Estimates from a network trained on simulations for possibly hypothetical materials (not simulated directly):

| Crystal | Space group | Functional | Mass density [g/cm^3] |
|---|---|---|---|
| AgCr2O24Sr7Ti6 | P1, No. 1 | ML-HSE | 5.32 |